Rough figures, taken from calculations and perturbed at random

diamond cubic silicon, tin–gallium defect pair (Sn_Si–Ga_Si) by approximate HSE06 → binding energy (positive if they attract) (Ga_Si(-1) + Sn_Si(0) → Ga_Si–Sn_Si(-1)) -0.35 eV
diamond-cubic Ge [Fd-3m], In on Ge's site next to S on Ge's site by approximate HSE06 (remark: a level of In_Ge–S_Ge(-1) may be missing) → binding energy (positive if they attract) (In_Ge(-1) + S_Ge(0) → In_Ge–S_Ge(-1)) 0.78 eV